Machine-learning estimates, not calculations

estimated HSE06 hybrid DFT gives the (Cl_{O}–Fe_{Zr}) defect complex in baddeleyite (ZrO2) (remark: shallow levels aren't counted) an ε(2-/-) − E_v of 5.16 eV.
surrogate HSE06 hybrid DFT predicts that the (Cl_{N}–V_{N}) defect complex in wurtzite GaN [P6_3mc, #186] (remark: shallow levels aren't counted) has an ε(0/+) − E_v of 3.13 eV.
surrogate HSE06 hybrid DFT gives Sn on C's site next to interstitial F in 4H-SiC [P63mc] (remark: shallow levels aren't counted) an ε(2+/3+) − E_v of 0.14 eV.
surrogate HSE06 hybrid DFT gives the (K_{Hf}–Fe_{i}) defect complex in monoclinic HfO2 [P2_1/c, #14] (remark: shallow levels aren't counted) an ε(2+/3+) − E_v of 0.58 eV.